Approximate values: calculated results with some random noise added.

Density functional theory with approximate r2SCAN meta-GGA puts the energy of segregation per defect for the Ru (11-21) GB with S_i (site 1) + S_i (site 2) + S_Ru (loose site) + S_Ru (tight site) at -2.06 eV.
Here the energy of segregation per defect for Mo Σ5(310) GB + V_Mo (tight site, ×2 cell) is given by approximate r2SCAN meta-GGA as -0.85 eV.
The approximate r2SCAN meta-GGA data give the energy of segregation per defect for a Σ9(114) grain boundary in Rh with Si at interstitial site 2, B at interstitial site 3 and B at the tight substitutional site as -0.28 eV.
In approximate LDA (Quantum ESPRESSO, on a learned potential's structure), the energy of segregation per defect associated with the (10-15) ruthenium grain boundary containing an interstitial oxygen impurity in cavity 1 is -2.11 eV.
System: a Σ13(510) Cu grain boundary with C at interstitial site 2; functional: approximate LDA (VASP, on a learned potential's structure, mesh ang: 32); energy of segregation per defect: -0.45 eV.
Within the approximate r2SCAN meta-GGA approximation, the energy of segregation per defect for a Σ = 5 (310) tungsten grain boundary with silicon segregated to the tight substitutional site takes the value 0.3 eV.
Estimated energy of segregation per defect for a Σ = 5 (310) molybdenum grain boundary with oxygen segregated to the tight substitutional site (approximate r2SCAN meta-GGA): about -2.73 eV.
Approximate r²SCAN (Ansatz, on a learned potential's structure, grain ang: 15, mesh ang: 48, relaxed ang: 10) puts the energy of segregation per defect for a Σ5(210) grain boundary in Ir with Si in hole 1 at -1.14 eV.
The short answer is that the approximate r²SCAN (Ansatz, on a learned potential's structure, mesh ang: 24, spin orbit: True) energy of segregation per defect for the W Σ3(112) grain boundary with Si substituted at the tight site is -0.65 eV.
We consider the Ir Σ13(134) GB with interstitial C (site 3), substitutional O (expanded site) and substitutional N (compressed site), for which the approximate r²SCAN (Ansatz, on a learned potential's structure, mesh ang: 24) energy of segregation per defect is about -0.6 eV.
Result for a (10-13) grain boundary in Ru with S in hole 1, approximate HSE06 (Ansatz, on a learned potential's structure, coarse mesh) level, energy of segregation per defect: -1.5 eV.
The approximate LDA (Quantum ESPRESSO, on a learned potential's structure) number for the energy of segregation per defect of a Σ27(115) grain boundary in Ir with P in hole 1 and H in hole 3 is about -2.0 eV.
